compound; symmetry; case; functional; tensile surface stress averaged over directions [N/m]
BaPSe; Pnma; (100) surface; ML-r²SCAN; 0.28